Hf2ZrN in R-3m / ML-r2SCAN / single-crystal elastic constant C11: 277 GPa
triclinic ZnCd$_{2}$Ge$_{2}$MoS$_{10}$ in No. 1 / ML-r2SCAN / binding energy of the electron polaron: 58 meV
tetragonal In$_{2}$Li$_{2}$TiS$_{4}$ in No. 121, temperature: 300 K / ML-r2SCAN / κ$_{lat}$ (grain size 100 nm): 0.71 W m⁻¹ K⁻¹
monoclinic C$_{10}$H$_{10}$N$_{4}$O$_{4}$S$_{2}$ in No. 14 / ML-r²SCAN with spin–orbit coupling / r2SCAN E$_{g}$ w/ SOC: 2.59 eV